Estimated by a model fitted to DFT

## diamond-cubic Ge, Sb on Ge's site next to interstitial Cl
surrogate HSE06 results
remark: shallow levels aren't counted
E_C − ε(+2/+1): 0.42 eV